orthorhombic Sc₅Hf₅Sn₆ (Amm2) by ML-r²SCAN → predicted energy gap 0.00 eV
Sr2MgSi2O7 (P21/c) by ML-r2SCANh → electronic contribution to the dielectric constant 2.67